Surrogate-model predictions:

Task: estimate the ML-r2SCAN result for the neutral Va(Co) defect in Au2CoZr6 in P-62m (Co-rich limit).
Answer: defect formation energy 1.80 eV

Task: estimate the ML-r2SCAN with HSE06 band edges result for the Li(Ca) defect in Ca2SiO4 in I4/mmm (remark: further charges may be stable).
Answer: (0/−1) acceptor level above the valence band 0.89 eV

Q: What does ML-r2SCAN give for GaPdCd2 in P4/mmm?
A: The shear modulus is 21.2 GPa.

Task: estimate the ML-r2SCAN+rVV10 result for BaTbAgSe3 in Cmcm.
Answer: formation energy -1.82 eV/atom

Task: estimate the ML-r2SCAN result for Y3Ir on a-HfO2 (remark: a learned potential made the glass).
Answer: unrelaxed interfacial separation energy per unit area 3.33 J/m²

Q: What does ML-r2SCAN+rVV10 with HSE06 band edges give for P213 RuSi(100) on R-3 ScCl3(0001)?
A: The valence band discontinuity ΔEv (positive if higher in RuSi) is 3.98 eV.

Q: What does ML-r2SCAN+U give for P2W3O12 in Pbcn?
A: The predicted bandgap is 0.44 eV.

Task: estimate the ML-r2SCAN+rVV10 result for Ge15H12S2 in P21.
Answer: effective mass of holes 0.89 m0

Q: What does ML-HSE06 give for the O(i) defect in TeOF2 in P21 (remark: further charges may be stable)?
A: The (+1/0) donor level above the valence band is 1.48 eV.

Q: What does ML-r2SCAN+rVV10 give for the Ni(100)–ML Sb2Te3 interface?
A: The unrelaxed separation energy per unit area is 2.68 J/m².

Q: What does ML-r2SCAN+rVV10 give for TlK3Cl6 in P21/c?
A: The effective mass of holes is 11.5 m0.

Q: What does ML-r2SCAN+U give for SnMnO4(11-1) surface in P21/c (from the bulk band edges)?
A: The ionization energy is 7.79 eV.

Task: estimate the ML-r2SCAN result for RbNaCuSiSnS5(100) surface in P2221.
Answer: ionization energy 4.61 eV

Q: What does ML-LDA give for AuLa5Ge2(101) surface in I4/mcm?
A: The electron work function is 2.94 eV.

Q: What does ML-r2SCAN give for the (110) surface of IrCuBe2 in Fm-3m?
A: The electron work function is 5.09 eV.

Q: What does ML-r2SCAN+rVV10 give for Cs14Ta7BiCl45 in P21?
A: The formation energy is -2.01 eV/atom.